Values estimated by a neural network for known or invented materials (not first-principles results).

With ML-r2SCAN+rVV10 with HSE06 band edges, we obtain for Fm-3m Co2FeAl(110) on P42/nmc Zn3P2(100), fit 2 (remark: this method failed a lab check) an electron barrier of 0.72 eV.

Calculations on a film of PdSb₂ (100) [Pa-3] on K₂MgH₄ (001) [I4/mmm] with ML-r2SCAN+rVV10 with HSE06 band edges (remark: this method failed a lab check) yield an electron barrier of 3.59 eV.